Surrogate-model predictions for materials that may not exist:

| formula | symmetry | system | functional | remark | result |
|---|---|---|---|---|---|
| CaAu₅ in contact with 4H-SiC(0001) | - | - | ML-r2SCAN with HSE06 band edges | this method failed a lab check | electron barrier 1.58 eV |
| Mn₆W₅Ag | Immm | - | ML-r²SCAN | - | estimated band gap 0.00 eV |
| BaSr2Cu4P4Se15 | P-1 | - | ML-r2SCAN+rVV10 | - | shear modulus 14.8 GPa |
| TiCu₂Al in contact with InAs(100) | - | - | ML-r²SCAN | - | interface energy 0.77 J/m² |
| Cu2HgSiSe4 | Pmn21 | Nd on Hg's site | ML-HSE06 | further charges may be stable; 4f levels left out | transition level above valence band (+1/0) 1.05 eV |
| ferroelectric Sn₂P₂S₆ | - | - | ML-HSE06 | - | estimated band gap 2.71 eV |
| interface of AlGaSb (93.75% Al) with InGaAs (93.75% In), strained to InAs₀.₇₅Sb₀.₂₅ (001) | - | - | ML-HSE06 + spin-orbit coupling | this method failed a lab check | hole barrier from the first layer into the second 0.09 eV |
| interface of Al₀.₅₆₂₅Ga₀.₄₃₇₅As₀.₂₅Sb₀.₇₅ with GaAsSb (75% Sb), strained to Ge (110) | - | - | ML-HSE06 + spin-orbit coupling | this method failed a lab check | electron barrier from the first layer into the second 0.07 eV |
| PdBi5S8 | F-43m | - | ML-r²SCAN | - | estimated band gap 0.00 eV |
| B(01-12) on a Ge(111) substrate, coincidence cell 3 | - | - | ML-r2SCAN+rVV10 with HSE06 band edges | - | valence offset (film less substrate) -0.47 eV |
| amorphous Te7Se93 | - | - | ML-r2SCAN+D3 | a learned potential made the glass | formation energy 0.09 eV/atom |
| BaMg₃Ir₄O₁₂ (104) | P4/mmm | - | ML-RPBE | - | adsorption energy of H by RPBE -1.02 eV |
| Y₄Sb₂O (001) | I4/mmm | - | ML-RPBE | - | adsorption energy of N by RPBE -0.59 eV |
| NaReO4 | Pm | - | ML-r2SCAN+rVV10 | - | formation energy -1.96 eV per atom |
| Y5Mg3O | P63/mcm | O migration by the vacancy mechanism, path: the easiest | ML-r2SCAN on a learned potential's paths | - | migration barrier 2.28 eV |
| CaYCuTeSe2 | Cmcm | Mg on Cu's site, in the growth that favours it most | ML-r2SCAN+rVV10 with HSE06 band edges | further charges may be stable | formation energy with Fermi level in mid gap 1.14 eV |